Machine-learning estimates, not calculations

{"formula": "4H-SiC", "case": "Re on the Si site paired with a Si vacancy carrying total charge +2", "xc": "estimated HSE06", "migration barrier [eV]": 5.43}
{"formula": "polar orthorhombic HfO2", "case": "complex of substitutional W on the Hf site and Fe occupying one Hf site at nearest-neighbour separation", "xc": "estimated HSE06", "remark": "shallow levels aren't counted", "ε(0/-1) above the valence band maximum [eV]": 3.4}